Machine-learning estimates, not calculations

compound, symmetry, case, functional, result
bixbyite In2O3, -, Sb at a site normally held by In as a nearest neighbour of substitutional Be on the In site, ML-HSE06, complex binding energy with E_F at mid-gap 0.94 eV
β-Ga2O3, -, first-neighbour pair formed by the Cu_i defect and the F_O substitutional defect, ML-HSE06, binding energy of the pair in charge state +2 -0.29 eV
zinc-blende CdTe, -, silver in place of one cadmium atom paired with an I_Te substitution, ML-estimated HSE06, fixed-charge binding energy for Ag_Cd(-1) + I_Te(+1) → Ag_Cd–I_Te(0) 0.5 eV
diamond-cubic Ge, Fd-3m, Cr interstitial beside Bi in place of one Ge atom, estimated HSE06, complex binding energy with E_F at mid-gap -0.14 eV
cubic Y2O3, Ia-3, one C atom in place of a host O atom directly beside Mo at a site normally held by Y, ML-HSE06, binding energy (positive if they attract) (C_O(-2) + Mo_Y(0) → C_O–Mo_Y(-2)) 1.29 eV
polar orthorhombic HfO2, -, complex of a sodium atom occupying a hafnium site and oxygen substituting for hafnium, estimated HSE06, stabilization energy of the pair in Na_Hf(-1) + O_Hf(+1) → Na_Hf–O_Hf(0) 1.64 eV
bulk hexagonal BN, -, Ag occupying one B site directly beside the V_B defect, surrogate HSE06, binding energy associated with Ag_B(0) + v_B(0) → Ag_B–v_B(0) 4.31 eV
rutile GeO2, -, nearest-neighbor pair of a H interstitial and C substituting for O, ML-HSE06, stabilization energy of the pair in C_O(0) + H_i(+1) → C_O–H_i(+1) 0.71 eV
wurtzite AlN, P63mc, nearest-neighbor pair of substitutional manganese on the aluminum sublattice and iron in place of one aluminum atom, ML-HSE06, neutral complex dissociation energy 0.23 eV
4H-SiC, -, "Sb atom occupying a Si site paired with an extra, interstitial N atom", surrogate HSE06, reaction energy gain for Sb_Si(+1) + N_i(-1) → Sb_Si–N_i(0) 0.49 eV
"hafnon, HfSiO4", -, Fe atom occupying a Si site paired with a K atom occupying a Si site, surrogate HSE06, binding energy (positive if they attract) (Fermi level at mid-gap) -0.64 eV
rhombohedral LaAlO3, -, 1NN complex of Zr at a site normally held by Al with one Ag atom in place of a host Al atom, estimated HSE06, binding energy of the pair in charge state 0 0.29 eV
θ-Al2O3, -, substitutional As on the Al site as a nearest neighbour of As on the Al sublattice, ML-estimated HSE06, pair binding energy (As_Al(+1) + As_Al(+1) → As_Al–As_Al(+2)) 0.35 eV
β-Si3N4, -, vacant silicon site beside a Sn_Si substitution, ML-HSE06, Fermi-level-dependent binding energy at the valence band's top 1.29 eV
"Hf0.5Zr0.5O2 in hafnia's polar orthorhombic form, with Hf and Zr in alternate (001) planes", -, "complex of a Mg_Hf substitution and an extra, interstitial Co atom", ML-predicted HSE06, fixed-charge binding energy (q = -2) 0.49 eV
wurtzite GaN, -, W_Ga substitution next to a chlorine interstitial, ML-predicted HSE06, pair binding energy for a Fermi level at the valence band's top -1.25 eV
quartz (SiO2), P3221, 1NN complex of As at a site normally held by O with a vacant Si site, ML-HSE06, fixed-charge binding energy for As_O(0) + v_Si(0) → As_O–v_Si(0) 8.1 eV
zinc-blende GaP, -, one Te atom in place of a host P atom and the La_Ga substitutional defect side by side, ML-estimated HSE06, binding energy when E_F lies at mid-gap -0.02 eV
m-ZrO2, -, nearest-neighbour configuration of one Al atom in place of a host Zr atom and a single Sb atom replacing Zr, surrogate HSE06, binding energy of the neutral pair 3.35 eV
zinc-blende GaAs, -, substitutional In on the Ga site next to one Mo atom in place of a host Ga atom, ML-predicted HSE06, binding energy (positive if they attract) (In_Ga(0) + Mo_Ga(0) → In_Ga–Mo_Ga(0)) 0.06 eV
anatase TiO2, -, As at a Ti site paired with a B_Ti substitution, ML-predicted HSE06, binding energy with pair and constituents neutral 2.98 eV
InGaZnO4, P2/m, "Ge_In-O_In complex, an ordered alloy", ML-predicted HSE06, pair binding energy (Ge_In(+1) + O_In(-1) → Ge_In–O_In(0)) 0.68 eV
tetragonal SrTiO3, I4/mcm, complex of a vacant O site and Ba on the Sr sublattice at nearest-neighbour separation, ML-estimated HSE06, neutral-state association energy -0.24 eV
sinoite (Si2N2O), -, single C atom replacing Si paired with substitutional I on the O site at nearest-neighbour distance, surrogate HSE06, binding energy (positive if they attract) (C_Si(-2) + I_O(-1) → C_Si–I_O(-3)) 1.1 eV